These calculated values have been blurred a little, so none is exact

| Compound | Space group | System | Functional | Remark | Result |
|---|---|---|---|---|---|
| 3C-SiC | F-43m | 1NN complex of C at a site normally held by Si with substitutional C on the Si site | approximate HSE06 | - | binding energy (positive if they attract) (between neutral defects) -0.02 eV |
| polar orthorhombic HfO2 | - | 1NN complex of a vacant Hf site with one F atom in place of a host O atom | approximate HSE06 | F_O–v_Hf can rearrange into a lower defect; v_Hf(-4) may not be converged; v_Hf can rearrange into a lower defect | binding energy of the complex formed via F_O(+1) + v_Hf(-4) → F_O–v_Hf(-3) 1.4 eV |